Surrogate-model predictions

ML-DFT-HSE06 run on zinc-blende Si0.5Ge0.5, C at an interstitial site complexed with a substitutional In impurity at the Si site, an ordered alloy (remark: shallow levels aren't counted) finished: acceptor ionization energy (0/−1) = 0.47 eV
ML-DFT-HSE06 run on zircon-type hafnium(IV) silicate, vanadium at an interstitial site complexed with Hf on the Si site (remark: shallow levels aren't counted) finished: E(+1/0) - E_VBM = 4.8 eV
ML-estimated DFT-HSE06 run on beta-gallium sesquioxide in No. 12, F at an interstitial site complexed with a Ga monovacancy finished: binding energy ((V_Ga-F_i)^{-4} formed from V_Ga^{-3} + F_i^{-1}, positive means attraction) = -0.46 eV
surrogate DFT-HSE06 run on diamond cubic elemental silicon, F at an interstitial site complexed with Cl at an interstitial site finished: binding energy (neutral pair from neutral constituents, positive means attraction) = 1.94 eV
ML-DFT-HSE06 run on bixbyite diindium trioxide in No. 206, N at an interstitial site complexed with Mn at an interstitial site finished: binding energy ((Mn_i-N_i)^{+3} formed from Mn_i^{+2} + N_i^{+1}, positive means attraction) = 0.58 eV
estimated DFT-HSE06 run on monoclinic HfO2 in P21/c, Na on Hf's site next to S on O's site finished: binding energy ((Na_Hf-S_O)^{+5} formed from Na_Hf^{-1} + S_O^{+6}, positive means attraction) = 5.03 eV
estimated DFT-r2SCAN run on α-quartz silicon(IV) oxide in No. 154, Cu diffusing interstitially, doubly positive finished: migration barrier = 0.15 eV
ML-estimated DFT-HSE06 run on beta-trisilicon tetranitride, Li at an interstitial site complexed with a N monovacancy (remark: shallow levels aren't counted) finished: acceptor ionization energy (0/−1) = 3.89 eV
ML-estimated DFT-HSE06 run on α-aluminum(III) oxide, substitutional Sn impurity at the Al site complexed with a substitutional Ga impurity at the Al site (remark: shallow levels aren't counted) finished: E(+1/−1) - E_VBM = 5.77 eV
ML-estimated DFT-HSE06 run on zinc-blende GaSb in F-43m, Ga on Sb's site next to Ti on Ga's site (remark: shallow levels aren't counted) finished: acceptor ionization energy (0/−1) = 0.03 eV
surrogate DFT-HSE06 run on rhombohedral lanthanum aluminium oxide in No. 167, substitutional Zn impurity at the Al site complexed with a substitutional Sr impurity at the Al site finished: binding energy ((Sr_Al-Zn_Al)^{+2} formed from Sr_Al^{+1} + Zn_Al^{+1}, positive means attraction) = 0.47 eV
ML-estimated DFT-HSE06 run on sphalerite (zinc monosulfide), Co at an interstitial site complexed with a substitutional Ti impurity at the Zn site finished: binding energy (neutral pair from neutral constituents, positive means attraction) = 0.77 eV
surrogate DFT-r2SCAN run on bixbyite scandium sesquioxide in No. 206, N diffusing interstitially, singly negative finished: migration barrier = 1.52 eV
ML-DFT-HSE06 run on wurtzite gallium mononitride, Ga self-interstitial complexed with a substitutional P impurity at the Ga site finished: binding energy ((P_Ga-Ga_i)^{+3} formed from P_Ga^{+2} + Ga_i^{+1}, positive means attraction) = 0.25 eV
ML-predicted DFT-HSE06 run on zinc-blende boron nitride, B monovacancy complexed with a substitutional Na impurity at the B site finished: binding energy (neutral pair from neutral constituents, positive means attraction) = 3.39 eV
estimated DFT-HSE06 run on zinc-blende GaAs in F-43m, F on As's site next to Nb on Ga's site finished: binding energy ((F_As-Nb_Ga)^{+2} formed from F_As^{+2} + Nb_Ga^{0}, positive means attraction) = 0.81 eV